ML-DFT-HSE06 gives V_{Ir} in trigonal RbIrPbH₆ [P3m1, trigonal] (remark: further charges may be stable) a (+1/0) donor level above the valence band of 1.6 eV.